Formula, Method, Remark, Electron barrier [eV]
Ni3P (100) [I-4] deposited on Y2SiO5 (10-1) [C2/c], ML-r2SCAN+rVV10 with HSE06 band edges, this method failed a lab check, 2.60
Pm-3m SrTl(111) on Pnma LaYO3(001), ML-r2SCAN+rVV10 with HSE06 band edges, this method failed a lab check, 2.68
Cmcm YGe3(010) on P-4m2 Ga2AsP(100) [zincblende (110)], ML-r2SCAN+rVV10 with HSE06 band edges, this method failed a lab check, 1.22
NiSi2 (110) [Fm-3m] deposited on BAs (110) [F-43m], ML-r2SCAN+rVV10 with HSE06 band edges, this method failed a lab check, 1.29
Sc2C (0001) [P-3m1] deposited on SrIn2O4 (001) [Pnma], ML-r2SCAN+rVV10 with HSE06 band edges, this method failed a lab check, -0.24
W (110) [Im-3m] deposited on Ba2PCl (10-14) [R-3m], ML-r2SCAN+rVV10 with HSE06 band edges, this method failed a lab check, 0.15
Fm-3m TiN(100) on Immm RbO(011), ML-r2SCAN+rVV10 with HSE06 band edges, this method failed a lab check, 2.56
Sc5Ge3 (0001) [P6_3/mcm] deposited on La2SiO5 (010) [P2_1/c], ML-r2SCAN+rVV10 with HSE06 band edges, this method failed a lab check, 1.41
"P63/mmc Cr2AlC(0001) on Pnma GeS(100), fit 3", ML-r2SCAN+rVV10 with HSE06 band edges, this method failed a lab check, 0.53
Pd13Te3 (100) [Fd-3m] deposited on BaO (100) [Fm-3m], ML-r2SCAN+rVV10 with HSE06 band edges, this method failed a lab check, 1.33
Ca (100) [Fm-3m] deposited on CdSiAs2 (110) [I-42d], ML-r2SCAN+rVV10 with HSE06 band edges, this method failed a lab check, 0.44
MoO2 (100) [P4_2/mnm] deposited on SrCO3 (100) [Pnma], ML-r2SCAN+rVV10 with HSE06 band edges, this method failed a lab check, 3.88
TiC (100) [Fm-3m] deposited on CaH2 (011) [Pnma], ML-r2SCAN+rVV10 with HSE06 band edges, this method failed a lab check, 1.78
P63/mmc Ti(10-11) on I-4 InPS4(100), ML-r2SCAN+rVV10 with HSE06 band edges, this method failed a lab check, 1.55
Co2FeAl (110) [Fm-3m] deposited on Gd3NbO7 (010) [Cmcm], ML-r2SCAN+rVV10 with HSE06 band edges, this method failed a lab check; 4f levels left out, 1.65
P63/mmc V2AlC(0001) on Pnma SrZnO2(101), ML-r2SCAN+rVV10 with HSE06 band edges, this method failed a lab check, 0.52